Crystal  Symmetry  Functional  Remark  Result
Pt$_{8}$InGa$_{2}$  C2/m, no. 12  ML-r²SCAN  -  volume-normalized absorption cross section of a small nanosphere in water (700–1350 nm) 4.3 μm²/μm³
Co$_{3}$Ni  P6$_{3}$/mmc, no. 194  ML-r²SCAN  -  bare conduction-electron plasma energy E$_{p}$ 6.5 eV
BaGeSi3O9  Ama2  ML-r²SCAN  -  longitudinal d$_{max}$ 1 pC/N
CeCd  Pm$\bar{3}$m, no. 221  ML-r²SCAN  -  figure of merit ρ$_{0λ}$ 18 ×10⁻¹⁶ Ω m²
Ba3Cu3Sc3PmO12  I222  ML-r2SCAN+U  4f levels left out  estimated direct gap E$_{g}$^dir 1.8 eV
CdInAsS  R3m  ML-r²SCAN  -  polaron-renormalized hole effective mass 0.5 m₀
Ni$_{2}$TeZn$_{3}$  P4/mmm, no. 123  ML-r²SCAN  -  universal elastic anisotropy index 4
ScTiZn$_{2}$  P4/mmm, no. 123  ML-r²SCAN  -  absorptive part of the interband relative permittivity at 1.25 eV 24
Zr2U3TeN7  R3  ML-r2SCAN shifted to the HSE06 gap  -  refractive index n$_{c}$ at 589 nm 3.4
CoRuSbO$_{6}$  P$\bar{3}$1c, no. 163  ML-r2SCAN+U shifted to the HSE06 gap  -  ideal solar cell efficiency η (thickness L = 0.5 μm, direct absorption) 25 %
NbGe$_{3}$BiO$_{10}$  I4/mmm, no. 139  ML-r²SCAN  -  estimated direct gap E$_{g}$^dir 3.1 eV
Ba8NaP4BrO5  P-1  ML-r²SCAN  -  energy separation ΔE to the next valence band 0.04 eV